Approximate values from a learned model for known or invented materials (not first-principles results)

| crystal | space group | theory | optical absorption edge at 1 μm⁻¹ (direct transitions only) [eV] |
|---|---|---|---|
| Ga7Te10 | R32, no. 155 | ML-r²SCAN+rVV10 shifted to the HSE06 gap | 1.85 |
| RaHo2Ni4Ge6O20 | C2/c, no. 15 | ML-r²SCAN+U shifted to the HSE06 gap | 5.00 |